Output of a DFT surrogate for materials that may not exist (not simulated directly):

We ran ML-DFT-r2SCAN on a ZrSi/β-Ga2O3(010) Schottky contact and found that its interfacial energy γ is -0.55 J/m^2.